Machine-learning estimates, not calculations

Ga(010) in contact with rock salt-structured KCl(001) was studied in ML-estimated r2SCAN+rVV10 (remark: this method failed a lab check: a work of adhesion's change between two substrates), where its ideal work of separation equals 0.27 J/m^2.
orthorhombic Sr₃GeO(100) grown on cubic Rb₂PtCl₆(110) was studied in ML-estimated r2SCAN+rVV10, where its ideal work of separation equals 1.57 J/m^2.
Within ML-estimated r2SCAN+rVV10, Pbam Y4C5(010) on P4/mmm NbIr(101) is found to have an ideal work of separation of 3.49 J/m^2.
fcc Pt(111) grown on tetragonal CrO₂(110) was studied in ML-estimated r2SCAN+rVV10, where its ideal work of separation equals 1.55 J/m^2.
Within ML-estimated r2SCAN+rVV10, tetragonal Pd₄Se(100) grown on tetragonal CuGaS₂(101) (remark: this method failed a lab check: work of separation) is found to have an ideal work of separation of 1.9 J/m^2.
Within ML-estimated r2SCAN+rVV10, AgMg(110) in contact with andalusite-structured Al₂SiO₅(001) (remark: this method failed a lab check: a work of adhesion's change between two substrates) is found to have an ideal work of separation of 1.08 J/m^2.
Within ML-estimated r2SCAN+rVV10, fcc Pb(111) grown on MAX-phase Ti₂AlN(101̄0) is found to have an ideal work of separation of 1.4 J/m^2.
cubic YIr₂(100) grown on hexagonal GaN(101̄0) was studied in ML-estimated r2SCAN+rVV10 (remark: this method failed a lab check: work of separation), where its ideal work of separation equals 2.86 J/m^2.
Within ML-estimated r2SCAN+rVV10, tetragonal Hf₂Si(101) grown on WC-type MoP(101̄0) is found to have an ideal work of separation of 3.43 J/m^2.
MoSi2-type TaNi₂(001) grown on cubic TiC(100) was studied in ML-estimated r2SCAN+rVV10, where its ideal work of separation equals 4.38 J/m^2.
CsCl-type NdHg(110) grown on rhombohedral LaCuO₃(011̄2) was studied in ML-estimated r2SCAN+rVV10, where its ideal work of separation equals 5.41 J/m^2.
cubic K₂O(110) grown on tetragonal Si₃Ge(112) [diamond structure (110)] was studied in ML-estimated r2SCAN+rVV10, where its ideal work of separation equals 1.75 J/m^2.